Estimates, from a fitted model

ML-estimated volume per atom [Å³]:
Cu0.08Ag0.92I 33
La2Cl3 [C2/m, No. 12] 29
Sr5Si8O21 13.5
Li2Hf1.75Zr0.25O5 11.2
Nd3NbS3O4 17.3
BiSiNbO6 [P1, No. 1] 13.1
AlBi2S2BrCl4 27
MgSeO4 12.0
KCdBr3 30
K1.96Cu0.04P2PbO7 15.7
ZrH6Cl3.76O3F0.24 14.7
LaCo4.6Ge0.4 14.9
TlTi4As4F2 18.3
Mn2Fe3Ge3 13.1
Li3Sm2B3S9 18.9
NaRe2H3PbC4O2 13.5
Te2Pd0.6Ni0.4 24
AlAg9Se6 22
CsAuBr4 36
Zn2NiP2O10 12.0
Si3(InO3)4 11.7
Dy2Zr2GeO9 [C2/m] 12.3
SmFe4Sn2 17.1
SrBiOF [P4/nmm, No. 129] 21
Ce3AlFeS7 [P6_3, No. 173] 22
MgIrF6 12.7
CsTa4H2N3O4 12.6
Nb4Ga2RhCl7O4 19.6
Na3Mg2BiS6 21
BiSi2O10H3 12.5
Ce9Y12In3N13 19.7
KTmSiS4 24